## AlP2O6F [C2/c]
ML-r²SCAN results
mh* (DOS): 6.5 m₀

## TaCo2Ba [Pmmn]
ML-r²SCAN results
shear wave velocity: 1.69 km s⁻¹

## TiTa4Nb4 [I4/mmm]
ML-r2SCAN+rVV10 results
cohesion energy calculated with SO coupling: 6.87 eV per atom

## SrBr2·2H2O [C2/c], at 300 K
ML-r2SCAN+U results
lattice heat diffusivity: 0.76 mm²/s